# Properties predicted by machine learning for possibly hypothetical materials (not first-principles results)

Zn3Mo2O9 (space group Pnma, no. 62), Zn–Mo exchange defect, charge: 0 by ML-DFT (r2SCAN) → defect formation energy E_form of a closely spaced antisite pair 4.36 eV
CaH3IO6 (space group R3, no. 146), H–I exchange defect, charge: 0 by ML-DFT (r2SCAN) → defect formation energy E_form of a closely spaced antisite pair 2.56 eV
HfAgGeMo (space group P4/mmm, no. 123), Hf–Mo exchange defect, charge: 0 by ML-DFT (r2SCAN) → defect formation energy E_form of a closely spaced antisite pair 0.30 eV
Co4Ge3Si (space group P21/m, no. 11), Ge–Si exchange defect, charge: 0 by ML-DFT (r2SCAN) → defect formation energy E_form of a closely spaced antisite pair -0.03 eV
MnTh3Te6 (space group P6322, no. 182), Mn–Th exchange defect, charge: 0 by ML-DFT (r2SCAN) → defect formation energy E_form of a closely spaced antisite pair 1.59 eV
Ge3Al5 (space group P63/m, no. 176), Al–Ge exchange defect, charge: 0 by ML-DFT (r2SCAN) → defect formation energy E_form of a closely spaced antisite pair 0.48 eV
Ba2GeAs2O7 (space group P-421m), Ge and As on each other's sites, charge: 0 by ML-r2SCAN+U → defect formation energy E_form of a closely spaced antisite pair 1.71 eV
Mn3RhC (space group Pm-3m, no. 221), Mn–Rh exchange defect, charge: 0 by ML-DFT (r2SCAN) → defect formation energy E_form of a closely spaced antisite pair 1.21 eV
CdMo6S8 (space group R-3, no. 148), Mo–S exchange defect, charge: 0 by ML-r2SCAN+rVV10 → defect formation energy E_form of a closely spaced antisite pair 4.88 eV
BiMnO4 (space group Cmcm, no. 63), Bi–Mn exchange defect, charge: 0 by ML-r2SCAN+U → defect formation energy E_form of a closely spaced antisite pair 2.20 eV
Al2AsP (space group P-4m2), P and As on each other's sites, charge: 0 by ML-DFT (r2SCAN) → defect formation energy E_form of a closely spaced antisite pair -0.08 eV
YFe2B2C (space group Cmmm, no. 65), B–C exchange defect, charge: 0 by ML-DFT (r2SCAN) → defect formation energy E_form of a closely spaced antisite pair 0.42 eV
NbTi7N8 (space group Fm-3m, no. 225), Ti–Nb exchange defect, charge: 0 by ML-DFT (r2SCAN) → defect formation energy E_form of a closely spaced antisite pair -0.24 eV
Na2CdP2O7 (space group P21/c, no. 14), Cd–Na exchange defect, charge: 0 by ML-DFT (r2SCAN) → defect formation energy E_form of a closely spaced antisite pair 0.88 eV
MgGa4S7 (space group Pmn21), Ga and S on each other's sites, charge: 0 by ML-DFT (r2SCAN) → defect formation energy E_form of a closely spaced antisite pair 4.41 eV
Ta3Te2Se4 (space group P-6m2), Te and Ta on each other's sites, charge: 0 by ML-DFT (r2SCAN) → defect formation energy E_form of a closely spaced antisite pair 4.32 eV